Formula, Theory, Remark, Electron barrier [eV]
Pd2B on GaP(110), ML-r²SCAN with HSE06 band edges, this method failed a lab check, 1.30
CuGa2/InAs (001), ML-r²SCAN with HSE06 band edges, this method failed a lab check, -0.34